Predictions of a model fitted to DFT for known or invented materials (not first-principles results):

| crystal | functional | valence band offset ΔEv (positive if lower in SrTiO3) [eV] |
|---|---|---|
| SrSb2O6(11-20) on SrTiO3(110) | ML-r2SCAN+rVV10 with HSE06 band edges | -1.26 |